Surrogate-model predictions

[ML-predicted r2SCAN+rVV10] Nb3Au(111) on Th(111): work per unit area to separate the interface into two free surfaces = 3.24 J/m2
[ML-predicted r2SCAN+rVV10] Ba(110)/Mo-terminated SrMoO3(001) (cubic perovskite type) (remark: this method has passed no lab check, and failed one on pairs that react): reversible work per unit area to separate the interface into two free surfaces = 1.9 J/m2
[ML-predicted r2SCAN+rVV10] InGaAs2(001) [zincblende (100)] on V2Se9(110): work per unit area to separate the interface into two free surfaces = 0.67 J/m2
[ML-predicted r2SCAN+rVV10] P6/mmm FeSn(20-21) on Cmcm SrSn(010): work per unit area to separate the interface into two free surfaces = 1.09 J/m2
[ML-predicted r2SCAN+rVV10] Co2Al9(001) on RbO(001) (remark: this method failed a lab check: work of separation): work per unit area to separate the interface into two free surfaces = 0.3 J/m2
[ML-predicted r2SCAN+rVV10] tetragonal MoO2(001) on cubic ZrO2(110) (remark: this method failed a lab check: work of separation): work per unit area to separate the interface into two free surfaces = 1.61 J/m2
[ML-predicted r2SCAN+rVV10] SrMg(110) on TiRu(100): work per unit area to separate the interface into two free surfaces = 2.74 J/m2
[ML-predicted r2SCAN+rVV10] LaRhO3(001) on Ag2SO4(011): work per unit area to separate the interface into two free surfaces = 1.46 J/m2